# Output of a DFT surrogate (not calculations)

| crystal | functional | remark | ideal work of separation [J/m^2] |
|---|---|---|---|
| film of rhombohedral Bi$_{4}$Se$_{3}$(0001) on tetragonal Zn$_{3}$P$_{2}$(100) | ML-r2SCAN+rVV10 | this method failed a lab check | 0.5 |